## Pr3Tm2GeRuN2O9 [P-1]
ML-DFT-r2SCAN results
static dielectric constant ε0: 24.6

## tetragonal cesium borohydride [#137], point defect Bᵢ
ML-DFT-HSE06 results
remark: further charges may be stable
donor level (0/1+) above Ev: 4.86 eV

## I-doped Co at 600 K
ML-DFT-r2SCAN results
grain boundary segregation free energy: -1.27 eV

## monoclinic C₁₂H₆N₂S₄ [#10]
ML-GW (G₀W₀@r2SCAN) results
predicted bandgap: 3.52 eV

## NaGa5S8 [P-4], neutral S vacancy, S-rich
ML-r2SCAN+rVV10 results
E_f: 2.16 eV

## Ge(111) with a Nb₃Au overlayer
ML-DFT-r2SCAN results
interfacial energy per unit area (γ_int): 0.44 J/m^2

## monoclinic Li₃Ba₂TaN₄ [#15]
ML-r2SCAN+rVV10 results
shear modulus G: 38.3 GPa

## Ba2Ca2NbVO9 [P63/m], O vacancy, in the growth that favours it most
ML-r2SCAN with HSE06 band edges results
remark: further charges may be stable
defect formation energy with EF halfway between the VBM and CBM: -1.13 eV

## P-3m1 Ge2Sb2Te5(0001) on P21/c Ag2SiS3(001)
ML-r2SCAN+rVV10 results
remark: this method failed a lab check
work of separation: 0.36 J/m^2

## Mg3Sc6In5Rh6 [R-3m]
ML-DFT-r2SCAN results
plasma energy ħω_p: 2.84 eV

## amorphous Sn72In16Si12 oxide
ML-r2SCAN+rVV10 results
remark: a learned potential made the glass
mass per unit volume: 6.14 g/cm³

## Na2BSO4I3 [P-1], (100) surface
ML-r2SCAN+rVV10 results
γ_surf: 0.17 J/m^2

## tetragonal KLiSe [#129]
ML-DFT-HSE06 results
predicted bandgap: 3.59 eV

## monoclinic Ba₂Sr₃Pb₅Se₁₀ [#8]
ML-DFT-HSE06 results
predicted bandgap: 1.99 eV

## hexagonal MgAlGaTe₄ [#189]
ML-DFT-r2SCAN results
remark: without LO-TO splitting
ω_max(Γ): 348 cm⁻¹

## orthorhombic Ir₃Si₄(100)/hexagonal WSe₂(0001) Schottky contact
ML-r2SCAN+rVV10 with HSE06 band edges results
remark: this method failed a lab check
Schottky barrier to the conduction band: 0.51 eV

## 1L ZrNCl contacted by ZrSiTe
ML-r2SCAN+rVV10 with HSE06 band edges results
remark: this method failed a lab check
Schottky barrier to the conduction band: 0.34 eV

## tetragonal CsZr₄O₄(AsO₄)₃ [#111], (201)-oriented surface
ML-DFT-r2SCAN results
ionization potential: 6.79 eV

## monoclinic ZnH₂₅C₂₃N₈Cl₃ [#12]
ML-r2SCAN+rVV10 results
mh*: 5.6 m0

## tetragonal Th₄SiS₃ [#139]
ML-r2SCAN+rVV10 results
predicted bandgap: 0.00 eV

## rhombohedral DyBi₃O₆ [#148], (21-31)-oriented surface
an ML model of the study of adsorption in HSE06+D4 (starting from r2SCAN's structures) results
HSE06-D4 adsorption energy of H₂O: -0.68 eV

## tetragonal MgPt₄Sc₃ [#139]
ML-DFT-r2SCAN results
predicted bandgap: 0.00 eV

## monoclinic Cs₄ZrO₄ [#4]
ML-r2SCAN+rVV10 results
mh*: 8.6 m0

## tetragonal Sm₃Co₁₄Sb₆Ir₅ [#129]
ML-DFT-r2SCAN results
intrinsic resistivity at 300 K: 86 μΩ·cm